crystal & symmetry & case & theory & result \\
\hline
Ti3PtC & R-3c & (12-32) surface & an ML model of the study of adsorption in HSE06+D4 (starting from r2SCAN's structures) & CO adsorption energy (HSE06+D4) -3.03 eV \\
tetragonal copper cadmium tin selenide (101) & No. 121 & - & ML-DFT (r2SCAN) & r²SCAN adsorption energy of COOH -0.37 eV \\
cubic ScZr$_{3}$Sb$_{4}$ (100) & No. 221 & - & an ML model of the study of adsorption in HSE06+D4 (starting from r2SCAN+rVV10's structures) & CO adsorption energy (HSE06+D4) -1.00 eV \\
monoclinic SrAg$_{2}$In$_{2}$ (31$\bar{2}$) & No. 12 & - & an ML model of the study of adsorption in HSE06 (starting from r2SCAN's structures) & E$_{ads}$ of OH (HSE06) -0.95 eV \\
tetragonal germania (101) & No. 141 & - & an ML model of the study of adsorption in HSE06 (starting from r2SCAN's structures) & E$_{ads}$ of NH$_{3}$ (HSE06) -1.17 eV \\
orthorhombic V$_{5}$Pt$_{2}$B$_{8}$ (011) & No. 47 & - & ML-DFT (r2SCAN) & meta-GGA (r2SCAN) adsorption energy for *H -0.81 eV \\
Rh3Ge2Te2 & C2/m & (010) surface & ML-RPBE & RPBE E$_{ad}$(OH) 0.36 eV \\
orthorhombic Mg$_{2}$In$_{3}$Bi$_{2}$Sb$_{3}$ (112) & No. 35 & - & ML-BEEF-vdW, on RPBE's structures & OH adsorption energy (BEEF-vdW) -0.73 eV \\
LuB2C2 & Pbam & (010) surface & ML-RPBE & RPBE adsorption energy of O -2.24 eV \\
tetragonal PtW$_{2}$P$_{2}$ (001) & No. 139 & - & ML-DFT (r2SCAN) & meta-GGA (r2SCAN) adsorption energy for *O -0.10 eV \\
tetragonal La$_{3}$Cu (101) & No. 123 & - & ML-RPBE & RPBE E$_{ad}$(CO) -2.10 eV \\
hexagonal TiPtSb (10$\bar{1}$2) & No. 186 & - & ML-DFT (r2SCAN) & meta-GGA (r2SCAN) adsorption energy for *Cl -1.97 eV \\
orthorhombic DyTiFe$_{11}$ (011) & No. 44 & - & ML-RPBE & RPBE adsorption energy of C 1.31 eV \\
ZrSc10In9Se3S & P21/c & (10-1) surface & ML-DFT (r2SCAN) & meta-GGA (r2SCAN) adsorption energy for *H -0.63 eV \\
Sn3Ta18Nb3Hg5Cd & Cmm2 & (110) surface & an ML model of the study of adsorption in HSE06+D4 (starting from r2SCAN's structures) & energy change on hydrogen adsorption using the HSE06 hybrid functional with Grimme's D4 dispersion -1.18 eV \\
Ca2ZrCd14Se7O10 & P-1 & (001) surface & ML-DFT (r2SCAN) & meta-GGA (r2SCAN) adsorption energy for *F -1.03 eV \\
rhombohedral Th$_{5}$Np$_{3}$S$_{8}$ (01$\bar{1}$2) & No. 166 & - & ML-DFT (r2SCAN) & meta-GGA (r2SCAN) adsorption energy for *N -1.73 eV \\
hexagonal La$_{3}$AlN (0001) & No. 194 & - & ML-RPBE & RPBE adsorption energy of H -0.82 eV \\
cubic K$_{2}$Sn$_{2}$Se$_{3}$ (210) & No. 198 & - & an ML model of the study of adsorption in HSE06+D4 (starting from r2SCAN's structures) & energy change on hydrogen adsorption using the HSE06 hybrid functional with Grimme's D4 dispersion 0.37 eV \\
orthorhombic Lu$_{5}$Sc$_{5}$Ir$_{8}$Co$_{20}$ (010) & No. 38 & - & an ML model of the study of adsorption in HSE06 (starting from r2SCAN's structures) & HSE06 ΔE$_{ads}$(C) 1.43 eV \\
VWCoIr & Pmmm & (001) surface & an ML model of the study of adsorption in HSE06 (starting from r2SCAN's structures) & HSE06 ΔE$_{ads}$(S) -2.96 eV \\
orthorhombic HfZrCo$_{2}$Ru$_{2}$O$_{10}$ (001) & No. 31 & - & an ML model of the study of adsorption in HSE06 (starting from r2SCAN's structures) & E$_{ads}$ of CO (HSE06) -1.26 eV \\
Re3OSe3 & R-3 & (10-11) surface & an ML model of the study of adsorption in HSE06+D4 (starting from r2SCAN's structures) & energy change on hydrogen adsorption using the HSE06 hybrid functional with Grimme's D4 dispersion -0.46 eV \\
trigonal Sc$_{5}$Mn$_{2}$Cu$_{8}$Ru$_{5}$ (11$\bar{2}$0) & No. 164 & - & ML-DFT (r2SCAN) & r²SCAN adsorption energy of CH$_{3}$ -0.06 eV \\